{"compound": "NiAs on InAs(001)", "method": "ML-r²SCAN", "specific interface energy γi [J/m2]": 0.91}
{"compound": "VPd3 in contact with GaSb(001)", "method": "ML-r²SCAN", "specific interface energy γi [J/m2]": -0.10}
{"compound": "La5Si3 in contact with GaN(000-1)", "method": "ML-r²SCAN", "specific interface energy γi [J/m2]": 0.30}
{"compound": "NbAu2 on AlGaN2(10-10)", "method": "ML-r²SCAN", "specific interface energy γi [J/m2]": 1.42}
{"compound": "W in contact with diamond(001)", "method": "ML-r²SCAN", "specific interface energy γi [J/m2]": 4.42}
{"compound": "TiSi2 in contact with diamond(110)", "method": "ML-r²SCAN", "specific interface energy γi [J/m2]": 3.48}
{"compound": "Ta3Sn in contact with BP(110)", "method": "ML-r²SCAN", "specific interface energy γi [J/m2]": 1.18}
{"compound": "NbH2 in contact with ZnSe(110)", "method": "ML-r²SCAN", "specific interface energy γi [J/m2]": 0.99}
{"compound": "NbCrN in contact with GaSb(001)", "method": "ML-r²SCAN", "specific interface energy γi [J/m2]": 0.51}
{"compound": "YS in contact with CdZnTe2(001)", "method": "ML-r²SCAN", "specific interface energy γi [J/m2]": -0.22}
{"compound": "PdCoO2 in contact with InAlP2(001)", "method": "ML-r²SCAN", "specific interface energy γi [J/m2]": -3.03}
{"compound": "Lu in contact with Si(001)", "method": "ML-r²SCAN", "specific interface energy γi [J/m2]": -1.77}